amorphous Al65Si25Sr10 oxide | ML-DFT (r2SCAN) (remark: a learned potential made the glass) | ΔE$_{f}$: -3.1 eV atom⁻¹
silicon strontium oxynitride glass (Si$_{0.65}$Sr$_{0.35}$O$_{1.392}$N$_{0.172}$) | ML-DFT (r2SCAN) (remark: a learned potential made the glass) | ΔE$_{f}$: -2.9 eV atom⁻¹
silicon yttrium magnesium strontium oxynitride glass (Si$_{0.52}$Y$_{0.24}$Mg$_{0.19}$Sr$_{0.05}$O$_{0.98}$N$_{0.44}$) | ML-DFT (r2SCAN) (remark: a learned potential made the glass) | ΔE$_{f}$: -2.6 eV atom⁻¹
amorphous Si89Al11 oxynitride with 29% N | ML-DFT (r2SCAN) (remark: a learned potential made the glass) | ΔE$_{f}$: -2.3 eV atom⁻¹
Se$_{0.74}$Te$_{0.17}$Si$_{0.09}$ glass | ML-r²SCAN+D3 (remark: a learned potential made the glass) | ΔE$_{f}$: 0.0 eV atom⁻¹
amorphous Si20Se68Te12 | ML-r²SCAN+D3 (remark: a learned potential made the glass) | ΔE$_{f}$: -0.2 eV atom⁻¹
a-Si0.94Ta0.04Y0.02Ox | ML-DFT (r2SCAN) (remark: a learned potential made the glass) | ΔE$_{f}$: -2.9 eV atom⁻¹
S$_{0.66}$Si$_{0.18}$Al$_{0.16}$ glass | ML-r²SCAN+D3 (remark: a learned potential made the glass) | ΔE$_{f}$: -0.8 eV atom⁻¹
Te$_{0.55}$Y$_{0.24}$La$_{0.14}$Sc$_{0.07}$O$_{1.78}$ glass | ML-DFT (r2SCAN) (remark: a learned potential made the glass) | ΔE$_{f}$: -2.3 eV atom⁻¹
silicon tantalum yttrium magnesium oxynitride glass (Si$_{0.39}$Ta$_{0.28}$Y$_{0.28}$Mg$_{0.05}$O$_{1.323}$N$_{0.418}$) | ML-DFT (r2SCAN) (remark: a learned potential made the glass) | ΔE$_{f}$: -2.7 eV atom⁻¹
Se$_{0.72}$Pb$_{0.16}$Si$_{0.12}$ glass | ML-r²SCAN+D3 (remark: a learned potential made the glass) | ΔE$_{f}$: -0.2 eV atom⁻¹
As$_{0.3}$S$_{0.28}$Ge$_{0.27}$Si$_{0.15}$ glass | ML-r²SCAN+D3 (remark: a learned potential made the glass) | ΔE$_{f}$: -0.1 eV atom⁻¹